Estimates, from a fitted model

Columns: ML-estimated band gap E_g [eV]; ML-estimated formation enthalpy [eV atom⁻¹]; ML-estimated Debye temperature [K]
Cl3In is 5.10 -1.40 166
SmN0.98Sb0.02 is 1.21 -1.72 420
Ag3Na2Sb3Te7 is 0.66 -0.30 147
RbNi2BCl2O3 is 3.64 -1.79 270
CrRu0.95Os0.05Cl6 is 1.29 -1.03 210
NaInN4O12 is 4.28 -0.65 266
Ca4PSbO is 1.61 -1.83 366
Ba3N2 is 0.82 -0.67 164
Ga0.99In0.01P is 2.26 -0.52 440
CsZn0.5W1.5O6 is 3.88 -2.24 244
NiSr2SbAs (Cmc21) is 0.33 -0.94 241
RbMnW2O6 is 1.17 -2.17 341
B2Mo3O9 is 1.23 -2.23 596
GeAs2O7 (P-1) is 4.64 -1.56 474
Te0.94Se0.06 is 0.38 -0.02 152
Rb4GeSb4Se12 is 1.44 -0.64 149